Within ML-r²SCAN+rVV10, the (0001) surface of BaZrAs2 in R-3m is found to have an E_vac − EF of 1.63 eV.

the SrTiO3–BiScO3 heterointerface on PrScO3(001) was studied in an ML model of a dielectric-dependent hybrid + SOC (remark: this method failed a lab check), where its valence band lineup (SrTiO3 measured from BiScO3) equals -0.43 eV.

monoclinic HfRbCs3Se4 in C2/m, #12 was studied in ML-DD-RSH-CAM with spin-orbit coupling, where its predicted E_gap equals 4.73 eV.

The (331) surface of YPd2 in Fd-3m was studied in ML-r2SCAN meta-GGA, where its surface energy γ equals 1.42 J m-2.

Within ML-r²SCAN+rVV10, amorphous Sb–Se–S (34 at.% Sb, 44 at.% Se and 22 at.% S) (remark: a learned potential made the glass) is found to have a formation energy E_f of -0.14 eV/atom.

LiGdSe2 in R-3m (at 300 K) was studied in ML-r2SCAN meta-GGA, where its isotopically pure lattice thermal conductivity equals 2.15 W/m-K.

Within ML-r²SCAN with HSE06 band edges, Mg_{Al} in monoclinic Al2Sr3P4 in C2/c, #15 (Δμ at the growth limit of lowest defect ΔHf) (remark: further charges may be stable) is found to have an E_form (EF at midgap) of 0.22 eV.

amorphous Al0.65Ba0.35Ox was studied in ML-r²SCAN+rVV10 (remark: a learned potential made the glass), where its tensile modulus equals 71 GPa.

monolayer SnS2 on Cu(100) was studied in ML-r²SCAN+rVV10, where its rigid work of separation equals 3.89 J m-2.

Vacancy-mediated strontium self-diffusion in monoclinic Sr5Si8O21 in C2/c, #15 (ion charge: 2, path: the easiest) was studied in ML-HSE06 on a learned potential's paths, where its Em equals 1.58 eV.

double-layer TaOsTe4 was studied in ML-r²SCAN+rVV10 (remark: this method failed a lab check), where its reversible work of separation per unit interface area equals 0.364 J m-2.

Within ML-r²SCAN+rVV10, P6/mmm YCu5(10-10) on P4/nmm LaOF(100) (remark: this method failed a lab check) is found to have a work of separation (WoS) of 1.38 J m-2.

Within ML-r2SCAN meta-GGA, the indium–arsenic anti-site defect pair in tetragonal Tm2As2In in P4/mbm, #127 (charge: 0) is found to have a swap energy ΔE_swap for two nearby atoms of 1.99 eV.

BaCa2(AsO4)2 in R-3m was studied in ML-r2SCAN meta-GGA, where its εs equals 19.2.

Within ML-r2SCAN meta-GGA, rhombohedral Ru3Bi4Al3Zr2Hf2 in R-3, #148 is found to have a ΔEf of -0.42 eV/atom.

Within ML-r2SCAN meta-GGA, orthorhombic Ga2CuSc in Cmcm, #63 is found to have a mean linear CTE at 300 K of 14.5 10⁻⁶/K.